Surrogate-model predictions for possibly hypothetical materials (not first-principles results):

| Crystal | Symmetry | Theory | Remark | Result |
|---|---|---|---|---|
| W(110) on TaSi2(11−21) (C40 structure) | - | ML-r2SCAN+rVV10 | this method failed a lab check | reversible work per unit area to separate the interface into two free surfaces 4.78 J/m2 |
| amorphous Ge37Se52Si11 | - | ML-r2SCAN with HSE06's shift | a learned potential made the glass; this method failed a lab check | estimated Tauc band gap 1.17 eV |
| W2Fe2Sr3BaO12 | #5 | ML-r2SCAN+U | - | CBM effective mass 2.14 mₑ |
| Sm2Si3Ga5(001) surface | #15 | ML-RPBE | - | CO adsorption energy (RPBE) -0.40 eV |